Neural-network predictions for materials that may not exist:

Calculations on AlCu2Ta (space group Pmmm, no. 47) with ML-DFT-r2SCAN yield a cohesive energy of 4.96 eV/atom.